# Approximate values from a learned model for real and hypothetical materials (not first-principles results)

We ran an ML model of the study of a defect (r2SCAN+rVV10, against HSE06's band edges) on a substitutional rhodium impurity at the tungsten site in WS$_{2}$ (P6$_{3}$/mmc) (remark: further charges may be stable) and found that its defect formation energy at mid-gap under the most favorable growth conditions is 3.0 eV.
When O on Cd's site in CaCd3Te3O (P-43m) (in the growth that favours it most) is calculated with ML-r2SCAN+rVV10 with HSE06 band edges (remark: further charges may be stable), the defect formation energy E^f for a mid-gap Fermi level is 2.9 eV.
We ran ML-r2SCAN with HSE06 band edges on a substitutional silicon impurity at the vanadium site in Ba$_{2}$VN$_{3}$ (Cmce) (in the growth that favours it most) (remark: further charges may be stable) and found that its defect formation energy E^f for a mid-gap Fermi level is 0.3 eV.
We ran an ML model of the study of a defect (r2SCAN+rVV10, against HSE06's band edges) on a substitutional oxygen impurity at the chlorine site in RaICl (Pnma) (remark: further charges may be stable) and found that its defect formation energy at mid-gap under the most favorable growth conditions is 0.9 eV.
We ran ML-r2SCAN with HSE06 band edges on a substitutional nickel impurity at the indium site in ScInO$_{3}$ (R$\bar{3}$) (in the growth that favours it most) (remark: further charges may be stable) and found that its defect formation energy E^f for a mid-gap Fermi level is 0.6 eV.
When substitutional carbon in Si (Fd$\bar{3}$m) (in the growth that favours it most) is calculated with ML-r2SCAN with HSE06 band edges (remark: further charges may be stable), the defect formation energy E^f for a mid-gap Fermi level is 2.1 eV.
We ran an ML model of the study of a defect (r2SCAN, against HSE06's band edges) on a substitutional nitrogen impurity at the sulfur site in Sc$_{2}$S$_{3}$ (Fddd) (remark: further charges may be stable) and found that its defect formation energy at mid-gap under the most favorable growth conditions is 1.7 eV.
When a substitutional niobium impurity at the titanium site in SrTiO$_{3}$ (I4/m) (in the growth that favours it most) is calculated with ML-r2SCAN with HSE06 band edges (remark: further charges may be stable), the defect formation energy E^f for a mid-gap Fermi level is -0.8 eV.
We ran ML-r2SCAN with HSE06 band edges on a substitutional silver impurity at the magnesium site in Mg$_{3}$Ga$_{2}$N$_{4}$ (C2/c) (in the growth that favours it most) (remark: further charges may be stable) and found that its defect formation energy E^f for a mid-gap Fermi level is 2.7 eV.
When Hf on Y's site in Y2Hf2O5S2 (I4/mmm) (in the growth that favours it most) is calculated with ML-r2SCAN with HSE06 band edges (remark: further charges may be stable), the defect formation energy E^f for a mid-gap Fermi level is 0.4 eV.
When a substitutional vanadium impurity at the gallium site in luzonite-type In$_{0.25}$Ga$_{0.75}$As (in the growth that favours it most) is calculated with ML-r2SCAN+rVV10 with HSE06 band edges (remark: further charges may be stable), the defect formation energy E^f for a mid-gap Fermi level is 1.2 eV.
When a tellurium antisite on the sodium site in Na$_{2}$TeO$_{3}$ (P$\bar{3}$) (in the growth that favours it most) is calculated with ML-r2SCAN with HSE06 band edges (remark: further charges may be stable), the defect formation energy E^f for a mid-gap Fermi level is 2.3 eV.
We ran an ML model of the study of a defect (r2SCAN, against HSE06's band edges) on hydrogen in an interstitial position in Ga$_{8}$Cu$_{6}$Ag$_{2}$Te$_{4}$S$_{9}$O$_{3}$ (P1) (remark: further charges may be stable) and found that its defect formation energy at mid-gap under the most favorable growth conditions is 1.2 eV.
We ran ML-r2SCAN with HSE06 band edges on a substitutional lanthanum impurity at the selenium site in Ga$_{2}$SiSe (I$\bar{4}$2d) (in the growth that favours it most) (remark: further charges may be stable) and found that its defect formation energy E^f for a mid-gap Fermi level is 3.4 eV.
We ran an ML model of the study of a defect (r2SCAN, against HSE06's band edges) on zinc in an interstitial position in Ag$_{3}$AsS$_{4}$ (Pmn2$_{1}$) (remark: further charges may be stable) and found that its defect formation energy at mid-gap under the most favorable growth conditions is 2.0 eV.
We ran an ML model of the study of a defect (r2SCAN, against HSE06's band edges) on a substitutional nitrogen impurity at the oxygen site in WO$_{2}$ (P$\bar{6}$m2) (remark: further charges may be stable) and found that its defect formation energy at mid-gap under the most favorable growth conditions is 0.7 eV.